Machine-learning estimates, not calculations

| Formula | Functional | Remark | Separation work [J m-2] |
|---|---|---|---|
| orthorhombic ZrGe₂(001)/hexagonal Si₃N₄(101̄0) junction | ML-predicted r²SCAN+rVV10 | this method failed a lab check: work of separation | 2.24 |
| I-42m Ag2BaGeS4(001) on P42/mnm RuIn3(001) | ML-predicted r²SCAN+rVV10 | - | 1.02 |
| cubic LaCd(111)/hexagonal Ta₃AlC₂(0001) junction | ML-predicted r²SCAN+rVV10 | - | 2.86 |
| tetragonal Ti₅Se₄(100)/cubic CuI(110) junction | ML-predicted r²SCAN+rVV10 | this method failed a lab check: work of separation | 0.3 |